Ti₃Ir/GaN(0001) by ML-r2SCAN with HSE06 band edges (remark: this method failed a lab check) -> φBn 0.48 eV